Estimates, from a fitted model

# ML-estimated band gap energy [eV]; ML-estimated enthalpy of formation [eV/at.]
As3 Be3 La1, 0.31, -0.69
B14 Ga1 Li1 (No. 74), 1.9, -0.18
Eu₂MnGe₁.₉₄Zr₀.₀₆S₆O, 2.3, -1.48
Tl0.97Pb0.03BiP2S6, 1.8, -0.40
BN0.97O0.03, 5.9, -1.36
Ba3Sc2Cu2S1.95F0.05O5, 3.0, -2.71
Hf3 Li2 Ni1 S8, 1.3, -1.55
Bi1 Cr2 Gd1 O6, 1.9, -2.46
Au3 In6 Mg1 S10, 1.7, -0.63
As1 K3 Nb2 O11, 3.6, -2.22
Hg1 Ni1 P2 S7, 1.8, -0.35
Tb0.2Sm0.8FeNO, 0.8, -1.93
Bi1 O3 S3 Sc3 (No. 2), 1.8, -2.48
Cd₃Hg₁.₅₃Te₀.₄₇S₄Se, 1.6, -0.54
In₀.₉₂Al₁.₀₈HgS₄, 2.8, -0.83
Sr₂Ni₀.₀₇Zn₀.₉₃TeO₆, 4.1, -2.35
Na1 Se2 Tm1, 3.2, -1.91
Ga₀.₉₃₈In₀.₀₆₂As₀.₀₄Sb₀.₉₆, 0.64, -0.21
Pb0.95Zn0.05O, 2.4, -1.15
Ag1 S2 Y1, 2.6, -1.57
Hg1 O4 Te1, 2.5, -0.90
As1 B1 S4, 2.7, -0.30
O1 Tl1, 1.4, -0.78
CdAu₁.₈₄Cu₀.₁₆S₂, 1.8, -0.28